Output of a DFT surrogate for possibly hypothetical materials (not calculations)

ML-r2SCAN run on K2Na2YBi3F16 [P-1] (remark: without LO-TO splitting) finished: maximum zone-center phonon frequency (no LO-TO splitting) = 478 cm^-1
ML-r2SCAN run on SrW6O12 [R-3, no. 148] (remark: without LO-TO splitting) finished: maximum zone-center phonon frequency (no LO-TO splitting) = 851 cm^-1
ML-HSE06 run on LiFeSi2O6 pyroxene [C2/c, no. 15] (remark: without LO-TO splitting) finished: maximum zone-center phonon frequency (no LO-TO splitting) = 1082 cm^-1
ML-r2SCAN run on barium ditelluride (BaTe2) [C2/m, no. 12] (remark: without LO-TO splitting) finished: maximum zone-center phonon frequency (no LO-TO splitting) = 152 cm^-1
ML-r2SCAN run on Sr4GeHfB4O14 [P1, no. 1] (remark: without LO-TO splitting) finished: maximum zone-center phonon frequency (no LO-TO splitting) = 1335 cm^-1
ML-r²SCAN+U run on Rb2Bi4O9 [P6_322, no. 182] (remark: without LO-TO splitting) finished: maximum zone-center phonon frequency (no LO-TO splitting) = 595 cm^-1
ML-r²SCAN+rVV10 run on SnGeTe2 [R3m, no. 160] (remark: without LO-TO splitting) finished: maximum zone-center phonon frequency (no LO-TO splitting) = 174 cm^-1
ML-HSEsol run on Rb2Sn4TeCl8 [I4/m, no. 87] (remark: without LO-TO splitting) finished: maximum zone-center phonon frequency (no LO-TO splitting) = 256 cm^-1
ML-r²SCAN+rVV10 run on BeGaHgBSe7 [P-1] (remark: without LO-TO splitting) finished: maximum zone-center phonon frequency (no LO-TO splitting) = 796 cm^-1
ML-r²SCAN+rVV10 run on Ag2HgSnTe2Se2 [C2] (remark: without LO-TO splitting) finished: maximum zone-center phonon frequency (no LO-TO splitting) = 220 cm^-1
ML-r²SCAN+rVV10 run on Cu3WSe5 [C2, no. 5] (remark: without LO-TO splitting) finished: maximum zone-center phonon frequency (no LO-TO splitting) = 306 cm^-1
ML-r2SCAN run on Fe5In8 [I-43m] (remark: without LO-TO splitting) finished: maximum zone-center phonon frequency (no LO-TO splitting) = 239 cm^-1
ML-HSEsol run on Sr3Al2VGeN7 [P21/m] (remark: without LO-TO splitting) finished: maximum zone-center phonon frequency (no LO-TO splitting) = 937 cm^-1
ML-r2SCAN run on CaBeOS [P6_3mc, no. 186] (remark: without LO-TO splitting) finished: maximum zone-center phonon frequency (no LO-TO splitting) = 932 cm^-1
ML-r2SCAN run on TaBi3Sb2O12 [P1, no. 1] (remark: without LO-TO splitting) finished: maximum zone-center phonon frequency (no LO-TO splitting) = 870 cm^-1
ML-PBEsol+U run on Hg3InF12 [P-1, no. 2] (remark: without LO-TO splitting) finished: maximum zone-center phonon frequency (no LO-TO splitting) = 574 cm^-1
ML-r²SCAN+U run on SrNiGe2O6 [C2/c, no. 15] (remark: without LO-TO splitting) finished: maximum zone-center phonon frequency (no LO-TO splitting) = 855 cm^-1
ML-HSEsol run on YSc3C3 [R3c] (remark: without LO-TO splitting) finished: maximum zone-center phonon frequency (no LO-TO splitting) = 636 cm^-1
ML-r²SCAN+U run on Co3Sc2Pt3O12 [Ia-3d, no. 230] (remark: without LO-TO splitting) finished: maximum zone-center phonon frequency (no LO-TO splitting) = 727 cm^-1
ML-r²SCAN+rVV10 run on Sr6TeSe5 [C2/m] (remark: without LO-TO splitting) finished: maximum zone-center phonon frequency (no LO-TO splitting) = 172 cm^-1
ML-r2SCAN run on Nd2Si2O7 [P21/c] (remark: without LO-TO splitting) finished: maximum zone-center phonon frequency (no LO-TO splitting) = 1088 cm^-1
ML-r2SCAN run on CaZnO2 [Pnnm, no. 58] (remark: without LO-TO splitting) finished: maximum zone-center phonon frequency (no LO-TO splitting) = 598 cm^-1
ML-r2SCAN run on VZrPd2P2 [I-42d, no. 122] (remark: without LO-TO splitting) finished: maximum zone-center phonon frequency (no LO-TO splitting) = 360 cm^-1
ML-r2SCAN run on K2NaInF6 [Fm-3m] (remark: without LO-TO splitting) finished: maximum zone-center phonon frequency (no LO-TO splitting) = 538 cm^-1